Machine-learning estimates for known or invented materials (not simulated directly):

ML-r2SCAN predicts that Ti8SiP7Os8 [P-62m] has a ΔH_f of -0.93 eV per atom. ML-r2SCAN gives a neutral Cu vacancy in CuGa2S4 [Fd-3m, cubic] (Cu-rich) a formation energy of 1.85 eV. ML-r2SCAN+rVV10 with HSE06 band edges predicts that the NbN (100)–single-layer BiOI interface (remark: this method failed a lab check) has a Schottky barrier height for electrons of -0.77 eV. ML-HSE06 with spin–orbit coupling predicts that the InGaP (81.25% In)/Al0.6875Ga0.3125As0.4375Sb0.5625 interface, strained to In0.375Al0.625As (001) (remark: this method failed a lab check) has a band offset VBM(first layer) − VBM(second layer) of -0.68 eV. ML-r2SCAN with HSE06 band edges predicts that an YC2 contact to Ge (001) (remark: this method failed a lab check) has a Schottky barrier height for electrons of 0.39 eV. ML-HSE06 gives Ca6AsP2Cl3 [C2/m, monoclinic] a predicted E_g of 2.18 eV. ML-r2SCAN+rVV10 gives amorphous Nb–Si–O–N (20.4 at.% Nb, 12 at.% Si, 52.7 at.% O and 14.9 at.% N) (remark: a learned potential made the glass) a Young's modulus (Y) of 92 GPa. ML-HSE06 gives FeAlAsO [P4/nmm, tetragonal] a predicted E_g of 0.00 eV. ML-r2SCAN gives the (110) surface plane of FeSi2 [Fm-3m, cubic] a work function of 4.80 eV. ML-HSE06 predicts that Ra2OTe [P4/nmm] has an electronic contribution to the dielectric constant of 4.71. ML-HSE06 with spin–orbit coupling gives CdS0.6875Se0.3125/Ge on Si0.375Ge0.625(001) (remark: this method failed a lab check) a band offset VBM(first layer) − VBM(second layer) of -1.57 eV. ML-r2SCAN gives Cd3AlAsSe2S [Pmm2] an ε_elec from r2SCAN of 6.63. ML-r2SCAN+rVV10 gives Sb (0001) on top of SrMoO4 (001) (remark: this method failed a lab check) an ideal work of separation of 0.29 J/m2. ML-r2SCAN predicts that V6CrGa [Amm2] has a shear modulus of elasticity of 58 GPa. ML-r2SCAN+rVV10 predicts that Al (111) on top of Li3PO4 (010) (remark: this method failed a lab check) has an ideal work of separation of 0.43 J/m2. ML-r2SCAN with HSE06 band edges predicts that Ni3Si on H-terminated diamond(111) (remark: this method failed a lab check) has a Schottky barrier height for electrons of 4.77 eV. ML-r2SCAN gives the a-SiO2/a-HfO2 interface with Nd–W oxide interlayer (cation ratio 50:50, total cation dose 3.6×10¹⁴ cm⁻²) (remark: a learned potential made the glass; this method failed a lab check; the HfO2 is largely crystalline) a threshold voltage shift ΔV_th of -0.352 V. ML-r2SCAN+rVV10 predicts that TlLaTe2 [R-3m, rhombohedral] (temperature: 300 K) has an isotopically pure κ_ph of 1.17 W/mK. ML-r2SCAN predicts that Zr6IrSb [Pm-3, cubic] has a ΔH_f of -0.49 eV per atom. ML-r2SCAN, quasi-harmonic to first order predicts that LaTiTaO6 [P312, trigonal] has a mean linear thermal expansion coefficient at 300 K from r2SCAN of 6.2 ppm/°C. ML-r2SCAN+rVV10 gives the (100) surface of AgTaAs2S6 [P2/c] (from the bulk band edges) a VBM depth below vacuum of 5.51 eV. an ML model of the study of a defect (r2SCAN+rVV10, against HSE06's band edges) predicts that a H interstitial in HgBe2Te3 [Cc, monoclinic] (remark: further charges may be stable) has a defect formation energy E_f (E_F at midgap, most favorable chemical potentials) of 1.71 eV. ML-DD-RSH-CAM with spin-orbit coupling gives ordered Zn1.75Hg0.25RhF6 [R-3, rhombohedral] a predicted E_g of 5.16 eV. ML-r2SCAN+rVV10 gives Bi10MnTe7 [P-3m1, trigonal] a ΔH_f of -0.21 eV per atom.